These calculated values have been blurred a little, so none is exact

cubic BN, C_B-O_N pair by approximate HSE06 => ε(+1/0) referenced to the valence band edge 4.24 eV
anatase TiO2, niobium substituting for titanium next to yttrium on the titanium site by approximate HSE06 (remark: the host may rearrange around Nb_Ti–Y_Ti(+2)) => +2/+1 charge-state transition energy above the VBM 0.63 eV
zircon, ZrSiO4, La-on-Zr substitution with the P-on-Si substitution as its nearest neighbour by approximate HSE06 => location of ε(0/-2) above the valence band edge 6.03 eV
baddeleyite-type HfO2, V_O defect with the Y-on-Hf substitution as its nearest neighbour by approximate HSE06 => ε(-1/-2) − E_V 5.34 eV
Hf0.5Zr0.5O2 in hafnia's polar orthorhombic form, with Hf and Zr in alternate (001) planes, Si on Hf's site next to a vacancy of Hf by approximate HSE06 (remark: the host may rearrange around Si_Hf–v_Hf(-1); Si_Hf–v_Hf(-4) may not be converged) => position of the -1/-4 level above the VBM 1.98 eV
rutile SnO2, Al at a Sn site by approximate HSE06 => transition level above valence band (+1/0) 0.84 eV
zinc-blende GaAs, O on As's site next to a vacancy of As by approximate HSE06 (remark: the host may rearrange around O_As–v_As(0); O_As–v_As(-2) can rearrange into a lower defect; the host may rearrange around O_As–v_As(-2); O_As–v_As can rearrange into a lower defect) => E(0/-2) − E_VBM 0.93 eV
wurtzite GaN (space group P63mc), 1NN complex of a vacant Ga site with the N monovacancy by approximate HSE06 (remark: a lower state of v_Ga–v_N(+2) may be missing) => +2/+1 ionization level above the VBM 0.64 eV
wurtzite AlN, Si_Al substitutional defect adjacent to a single Y atom replacing Al by approximate HSE06 => E(0/-1) − E_VBM 4.98 eV
germanium, extra F atom between lattice sites and an interstitial O atom side by side by approximate HSE06 => +1/-1 level relative to the VBM -0.3 eV
α-Al2O3 (space group R-3c), Ge on Al's site next to La on Al's site by approximate HSE06 (remark: some electrons of Ge_Al–La_Al(-3) may be the host's own) => transition level above valence band (-1/-3) 7.78 eV
rhombohedral LaAlO3, Si occupying one Al site with Ca substituting for La as its nearest neighbour by approximate HSE06 => location of ε(+1/0) above the valence band edge 0.26 eV
InGaZnO4 (space group P2/m), Al_Ga substitution next to an O_i interstitial, an ordered alloy by approximate HSE06 => E(+1/0) − E_VBM 0.48 eV
orthorhombic Si2N2O, substitutional Al on the Si site with N substituting for O as its nearest neighbour by approximate HSE06 => ε(0/-1) referenced to the valence band edge 1.47 eV
monoclinic Ga2O3, complex of the Fe-on-Ga substitution and the Mg_Ga substitutional defect at nearest-neighbour separation by approximate HSE06 => 0/-1 thermodynamic level (from VBM) 1.14 eV
α-quartz SiO2, B_Si-C_Si pair by approximate HSE06 (remark: the host may rearrange around B_Si–C_Si(+1)) => ε(+1/0) referenced to the valence band edge 0.94 eV